Estimated by a model fitted to DFT

crystal & space group & case & method & defect-pair binding energy for Ca_Zr(0) + Ga_Hf(+1) → Ca_Zr–Ga_Hf(+1) [eV] \\
\hline
HfZrO4 & Pc & 1NN complex of the Ca-on-Zr substitution with the Ga-on-Hf substitution, an ordered alloy & ML-predicted HSE06 & 1.16 \\